Estimates, from a fitted model

For each compound: ML-estimated band gap energy [electronvolts]; ML-estimated formation enthalpy [eV atom⁻¹]; ML-estimated Young's modulus [GPa]
YbYSe3 is 1.50 -2.05 72
La2O2(CN2) is 4.30 -2.33 75
Mg0.45Be2.55N2 is 4.70 -1.26 409
CeCr3S6 is 0.81 -1.28 110
Eu2IClO2 is 2.20 -2.89 65
Dy11Er5O24 is 4.96 -3.88 175
Sr1.72Cr0.28AlSbO6 (C2/m, No. 12) is 3.24 -2.85 223
MoTe0.1Se1.9 is 1.45 -0.75 82
Lu0.2Dy0.8VO4 is 3.65 -3.17 139
Cu1.54Ni0.46O is 2.24 -0.68 49.3
CsV(AgS2)2 is 1.59 -0.74 26.3
S2Te is 1.82 0.00 30.1
Hg(LaTe2)2 is 0.93 -1.33 47.9
CsLiSe3N4O12 (C2/c, No. 15) is 3.96 -0.67 28.2
ClNi6PS5 (F-43m, No. 216) is 1.01 -0.54 116
K3TeBr is 3.24 -1.50 20.7
AgCu2Sb0.94As0.06S4 (I-42m, No. 121) is 1.02 -0.25 58
Bi2Se1.74Te1.26 is 0.25 -0.23 49.6
K2NaFe0.9Cu0.1O3 is 1.79 -1.69 48.1
Sn0.05Ti0.95O2 is 3.22 -3.20 254
K0.33Na1.67MgC2O6 is 6.17 -2.12 85
NaV4O5Br (P4/mmm, No. 123) is 0.83 -2.29 127
P4.85As0.15CuK2O4 is 1.93 -1.31 41.9
Cu0.78In0.1Ga0.9Se2 is 1.54 -0.60 72
Mn0.95Cd0.05F2 is 8.89 -2.93 78
BeAg2GeSe4 is 2.00 -0.40 53
RbLa2PS7 is 3.14 -1.62 47.4
NaFeW1.7Te0.3O8 is 2.27 -2.01 110
Zr3Ti0.96Te0.04O8 is 3.80 -3.61 218
RbNdGd2WO8 is 3.77 -3.19 143
ScH5Cl6Br2 is 4.98 -1.12 11.8
Ca4CeB3O10 is 4.53 -3.30 120